# Machine-learning estimates for known or invented materials

Crystal  Symmetry  Method  Phonon-limited resistivity at 300 K [μΩ cm]
cubic Hg4Zr3Er  #229  ML-DFT-r2SCAN  52
orthorhombic ReMn7Po2As5  #65  ML-DFT-r2SCAN  89
Hf8B3Mo3N9  P2  ML-DFT-PBEsol  34.9
tetragonal Co2Zr20Si2C15  #111  ML-DFT-r2SCAN  65